Surrogate-model predictions

ML-estimated r2SCAN+rVV10 run on KCl(100) covered by Sc2S3(001) finished: ideal work of separation (W_sep) = 0.43 J/m2
ML-estimated r2SCAN+rVV10 run on Ba4Sb2O(001) covered by WSi2(001) (remark: this method failed a lab check: work of separation) finished: ideal work of separation (W_sep) = 1.12 J/m2
ML-estimated r2SCAN+rVV10 run on Li3N(10-10) covered by tetragonal YSi2(101) (remark: this method failed a lab check: work of separation) finished: ideal work of separation (W_sep) = 1.71 J/m2
ML-estimated r2SCAN+rVV10 run on IrF3(10-14) covered by ScTaO4(110) finished: ideal work of separation (W_sep) = 2.77 J/m2
ML-estimated r2SCAN+rVV10 run on Pm-3m HoTl(110) on P6/mmm YCu5(10-10) finished: ideal work of separation (W_sep) = 2.51 J/m2
ML-estimated r2SCAN+rVV10 run on Pnma ZrGe(001) on Pnma PdGe(011) finished: ideal work of separation (W_sep) = 1.9 J/m2
ML-estimated r2SCAN+rVV10 run on Pd3Te2(110) covered by Mn2Au(001) finished: ideal work of separation (W_sep) = 2.77 J/m2
ML-estimated r2SCAN+rVV10 run on NbAs(103) covered by TiAlN2(001) [rock salt (100)] finished: ideal work of separation (W_sep) = 2.14 J/m2